Task: estimate the ML-r²SCAN result for Hf2TiInCoRh3 in P4/mmm.
Answer: estimated SOC-corrected band gap 0.00 eV

Q: What does ML-r²SCAN give for Co2RhIr8 in C2/m, no. 12?
A: The estimated SOC-corrected band gap is 0.00 eV.

Task: estimate the ML-r²SCAN result for Hf4AlCS2 in P2/m, no. 10.
Answer: estimated SOC-corrected band gap 0.00 eV

Task: estimate the ML-r²SCAN result for Cr3Pd12Ga in P4/mmm.
Answer: estimated SOC-corrected band gap 0.00 eV

Q: What does ML-r²SCAN give for KRuTeO6 in Imma, no. 74?
A: The estimated SOC-corrected band gap is 0.90 eV.

Task: estimate the ML-r2SCAN+rVV10 result for Rb2LaEr2Bi3S4 in P-4m2, no. 115 (remark: 4f levels left out).
Answer: estimated SOC-corrected band gap 0.00 eV

Task: estimate the ML-r²SCAN result for Nb3CrMn2 in Imma, no. 74.
Answer: estimated SOC-corrected band gap 0.00 eV

Task: estimate the ML-r²SCAN result for Fe4AgPdAu4 in Immm, no. 71.
Answer: estimated SOC-corrected band gap 0.00 eV

Q: What does ML-r2SCAN+rVV10 give for Ti3Te4Se2 in I-4c2, no. 120?
A: The estimated SOC-corrected band gap is 0.00 eV.

Task: estimate the ML-r²SCAN result for Hg2PuF4 in C2/m, no. 12.
Answer: estimated SOC-corrected band gap 0.03 eV

Task: estimate the ML-r²SCAN result for WNiPd3 in P4mm, no. 99.
Answer: estimated SOC-corrected band gap 0.00 eV

Q: What does ML-r²SCAN give for LiCoC4O4 in P-43m?
A: The estimated SOC-corrected band gap is 4.41 eV.